Learned estimates of DFT results for materials that may not exist (not simulated directly):

ML-r2SCAN+rVV10 and r2SCAN gives trigonal RhSeF (P3m1) a valence-band Fröhlich constant of 0.88.
ML-r2SCAN gives monoclinic Ba$_{3}$Sn$_{3}$Bi$_{4}$ (Cm) a maximum longitudinal piezoelectric strain coefficient of 9.8 pC/N.
ML-r2SCAN gives tetragonal Pd$_{8}$Si (I4/mmm) an elastic modulus (E) of 100 GPa.
ML-r2SCAN+rVV10 gives Ca2PdAl (R3m) a spectral reflectance R(λ) at 550 nm of 66.4 %.